Neural-network predictions (not calculations):

ML-r2SCAN gives Rb2PtH4 (space group P4_2/mnm, tetragonal) a predicted energy gap of 3.63 eV. ML-r2SCAN predicts that copper containing dissolved tellurium at 750 kelvin has a GB segregation free energy of -0.92 eV. an ML model of a learned potential predicts that amorphous Gd50Al31Si19 oxide has a mass per unit volume of 4.52 g/cc. ML-r²SCAN+rVV10 predicts that the B-ended TiB2 (0001)/Hf (0001) interface (remark: this method failed a lab check) has a work of separation of 6.39 J/m^2. ML-r2SCAN predicts that a dilute Si solute in Pt (space group Fm-3m) has an impurity solution energy relative to its pure element of -1.40 eV. ML-r²SCAN+U gives the (10-1) facet of Be2CdB2GeO8 (space group P2_1/c, monoclinic) an ionization potential of 7.05 eV. ML-r2SCAN predicts that gold containing dissolved chlorine at 750 kelvin has a GB segregation free energy of -0.51 eV. ML-r2SCAN gives CaZrN2 (space group R-3m, rhombohedral) a directionally averaged lattice thermal conductivity κl at 300 K for a monoisotopic composition (Peierls–Boltzmann equation, r2SCAN) of 12.8 W/(m·K). ML-r²SCAN+U+rVV10 gives MnTi2O6 (space group P42/mnm) a bulk modulus B of 244 GPa. ML-r²SCAN with HSE06 band edges gives Be on Al's site in NiAl4O7 (space group Pnma) (remark: further charges may be stable) a (0/−) charge transition level above the VBM of 1.71 eV. an ML model of a dielectric-dependent hybrid + spin-orbit coupling predicts that β-YLuO3/β-Al0.25Ga1.75O3 on β-Al0.5Ga1.5O3(−201) (remark: this method failed a lab check) has a VBO (β-YLuO3 relative to β-Al0.25Ga1.75O3) of 0.73 eV. ML-r2SCAN gives the (01-15) facet of Nb7Fe (space group R-3m, rhombohedral) a surface formation energy of 2.39 J/m^2.